1. Mn11SiPtPb8Au2 [Fmmm]: ML-DFT (r2SCAN) average interband ε₂ between 800 and 2500 nm 39
2. La4MgTi12Si3Rh4 [P4/nmm]: ML-DFT (r2SCAN) average interband ε₂ between 800 and 2500 nm 43
3. Y3RhIn2Sn3 [P-62m]: ML-DFT (r2SCAN) average interband ε₂ between 800 and 2500 nm 23
4. AlCoSc [Cmcm]: ML-DFT (r2SCAN) average interband ε₂ between 800 and 2500 nm 32
5. OsZrSi [Pnma]: ML-DFT (r2SCAN) average interband ε₂ between 800 and 2500 nm 28
6. Ag12ZnLa3 [P4/mmm]: ML-DFT (r2SCAN) average interband ε₂ between 800 and 2500 nm 40
7. Sc4ThTe6 [Cmcm]: ML-DFT (r2SCAN) average interband ε₂ between 800 and 2500 nm 14
8. Mg4AgHg3Rh4 [Pm]: ML-DFT (r2SCAN) average interband ε₂ between 800 and 2500 nm 34